Estimated by a model fitted to DFT

the orthorhombic Cu3Ge(001)/cubic AgBr(111) interface was studied in ML-predicted r2SCAN+rVV10 (remark: this method failed a lab check: work of separation), where its work of separation equals 0.97 J/m².